Machine-learning estimates, not calculations

ML-predicted r2SCAN+rVV10 predicts that I4/mmm TaNi2(110) on P4/mmm MnPt(110) has a work of separation W_sep of 4.18 J/m².

ML-predicted r2SCAN+rVV10 gives the orthorhombic Rb2S3(010)/orthorhombic La3TaO7(100) interface a work of separation W_sep of 1.12 J/m².

ML-predicted r2SCAN+rVV10 predicts that the fcc Ac(111)/tetragonal YPO4(100) interface (remark: this method failed a lab check: work of separation) has a work of separation W_sep of 1.01 J/m².

ML-predicted r2SCAN+rVV10 gives the hexagonal WB2(0001)/orthorhombic ScGe2(010) interface a work of separation W_sep of 4.7 J/m².

ML-predicted r2SCAN+rVV10 gives P63/mmc BaNiO3(11-20) on P-31m CdAs2O6(10-10) a work of separation W_sep of 1.19 J/m².

ML-predicted r2SCAN+rVV10 predicts that P6/mmm YbSi2(11-20) on P4/mmm BaNb4O6(001) has a work of separation W_sep of 1.43 J/m².

ML-predicted r2SCAN+rVV10 predicts that the cubic MnSe(100)/hexagonal SrIn2P2(10-10) interface has a work of separation W_sep of 0.52 J/m².

ML-predicted r2SCAN+rVV10 predicts that the NaTl-type LiGa(111)/cubic Nb3Sn(111) interface has a work of separation W_sep of 2.58 J/m².

ML-predicted r2SCAN+rVV10 predicts that the orthorhombic SrCaGe(001)/ε-ZnO2H2(010) interface has a work of separation W_sep of 1.93 J/m².

ML-predicted r2SCAN+rVV10 predicts that the pyrite-type PdAs2(100)/rhombohedral CaUO4(01-12) interface (remark: this method failed a lab check: work of separation) has a work of separation W_sep of 0.85 J/m².

ML-predicted r2SCAN+rVV10 gives the fcc Al(100)/L12 NbIr3(100) interface a work of separation W_sep of 6.41 J/m².

ML-predicted r2SCAN+rVV10 predicts that the cubic Ir(111)/orthorhombic Cu3Ge(100) interface has a work of separation W_sep of 4.17 J/m².

ML-predicted r2SCAN+rVV10 predicts that the rutile IrO2(100)/γ-Sr2GeSe4(100) interface (remark: this method failed a lab check: work of separation) has a work of separation W_sep of 0.85 J/m².

ML-predicted r2SCAN+rVV10 gives the Sr(001)/BeO(10−10) interface (remark: this method failed a lab check: a work of adhesion's change between two substrates) a work of separation W_sep of 0.61 J/m².

ML-predicted r2SCAN+rVV10 predicts that Fd-3m Ge(100) on P63/mmc MnTe(10-10) has a work of separation W_sep of 0.94 J/m².

ML-predicted r2SCAN+rVV10 gives the cubic ScAl3(100)/orthorhombic RuGa2(001) interface (remark: this method failed a lab check: work of separation) a work of separation W_sep of 2.98 J/m².

ML-predicted r2SCAN+rVV10 predicts that the hexagonal Ti(0001)/SiC(111)B [F-43m] interface (remark: this method failed a lab check: work of separation) has a work of separation W_sep of 6.37 J/m².

ML-predicted r2SCAN+rVV10 predicts that the rhombohedral LiCoO2(10-14)/orthorhombic Sc2Se3(001) interface has a work of separation W_sep of 0.77 J/m².

ML-predicted r2SCAN+rVV10 predicts that the Rh(111)/tungsten carbide-structured TaN(10−10) interface (remark: this method has passed no lab check, and failed one on pairs that react) has a work of separation W_sep of 2.84 J/m².

ML-predicted r2SCAN+rVV10 gives the orthorhombic LaYO3(100)/rhombohedral MoS2(0001) interface a work of separation W_sep of 0.5 J/m².

ML-predicted r2SCAN+rVV10 gives Sr(111) on BaF2(111) (fluorite structure) (remark: this method failed a lab check: a work of adhesion's change between two substrates) a work of separation W_sep of 0.53 J/m².

ML-predicted r2SCAN+rVV10 gives the cubic MgPd(111)/rock-salt NdSb(100) interface a work of separation W_sep of 1.73 J/m².

ML-predicted r2SCAN+rVV10 predicts that the trigonal Zr5Te6(11-20)/tetragonal NbAs(001) interface has a work of separation W_sep of 3.21 J/m².

ML-predicted r2SCAN+rVV10 predicts that Fm-3m K2SiF6(111) on R-3m GeSb2Te4(0001) has a work of separation W_sep of 0.17 J/m².

ML-predicted r2SCAN+rVV10 predicts that the bcc K(110)/hexagonal Ru(10-11) interface has a work of separation W_sep of 1.23 J/m².

ML-predicted r2SCAN+rVV10 predicts that Pm-3m TbHg(111) on Ibam Ti6Ge5(110) has a work of separation W_sep of 2.82 J/m².

ML-predicted r2SCAN+rVV10 predicts that Fm-3m PbSe(100) on Fm-3m Mg2Si(110) has a work of separation W_sep of 1.15 J/m².

ML-predicted r2SCAN+rVV10 gives the Ni(001)/C49-structured TiSi2(010) interface (remark: this method has passed no lab check, and failed one on pairs that react) a work of separation W_sep of 4.34 J/m².

ML-predicted r2SCAN+rVV10 predicts that the monoclinic HfTe3(001)/tetragonal CuInSe2(110) interface (remark: this method failed a lab check: work of separation) has a work of separation W_sep of 0.4 J/m².

ML-predicted r2SCAN+rVV10 gives the cubic NdB6(111)/trigonal MgBr2(0001) interface (remark: this method failed a lab check: work of separation) a work of separation W_sep of 0.29 J/m².

ML-predicted r2SCAN+rVV10 gives the fcc Ag(111)/tetragonal AgInSe2(110) interface (remark: this method failed a lab check: work of separation) a work of separation W_sep of 0.94 J/m².

ML-predicted r2SCAN+rVV10 gives the MAX-phase Ti2GaN(0001)/hexagonal Sc5Si3(10-10) interface a work of separation W_sep of 3.94 J/m².